ML-r2SCAN meta-GGA gives Sc2MnCu4Ga3 (P-4m2) a cohesion energy of 3.89 eV atom⁻¹.

ML-r2SCAN+rVV10 predicts that ZnSeO₄ (#31) has a cohesion energy of 3.68 eV atom⁻¹.